Properties predicted by machine learning for possibly hypothetical materials.

When HfVSe (P4/nmm, tetragonal) is calculated with ML-r2SCAN+rVV10, the imaginary dielectric function ε2 (interband only) at 1.5 eV is 14.2.